Surrogate-model predictions

{"compound": "beta-Si3N4", "system": "complex of one Mg atom in place of a host Si atom and C occupying one Si site at nearest-neighbour separation", "method": "ML-predicted HSE06", "remark": "shallow levels aren't counted", "ε(-2/-4) − E_V [eV]": 5.07}
{"compound": "diamond (C)", "system": "S on C's site next to interstitial Li", "method": "estimated HSE06", "remark": "shallow levels aren't counted", "thermodynamic +2/+1 level above the valence band [eV]": 1.62}
{"compound": "argutite (GeO2)", "system": "interstitial Be next to interstitial Fe", "method": "estimated HSE06", "remark": "shallow levels aren't counted", "+4/+3 charge-state transition energy above the VBM [eV]": 1.47}
{"compound": "wurtzite GaN", "system": "Cr interstitial paired with a vacant Ga site at nearest-neighbour distance", "method": "ML-estimated HSE06", "remark": "shallow levels aren't counted", "energy of the +1/0 transition above the valence band top [eV]": 1.36}